Surrogate-model predictions

ML-predicted HSE06 gives the nearest-neighbour pair of the Ge-on-Mo substitution and one N atom in place of a host S atom in 2H-MoS2 (remark: shallow levels aren't counted) an energy of the -1/-2 transition below the conduction band bottom of 0.64 eV.
ML-estimated HSE06 gives a complex of Al substituting for B and a Cl_i interstitial in BN (F-43m) a neutral complex dissociation energy of 0.49 eV.
ML-estimated HSE06 gives the Ga interstitial [+3] in ZrSiO4 (I41/amd) (zircon-type) a diffusion barrier of 0.32 eV.
surrogate HSE06 predicts that the 1NN complex of Ge at a site normally held by Hf with one Na atom in place of a host Hf atom in HfZrO4 (Pc) (an ordered alloy) (remark: shallow levels aren't counted) has a 0/-1 transition level relative to the CBM (downward) of 4.57 eV.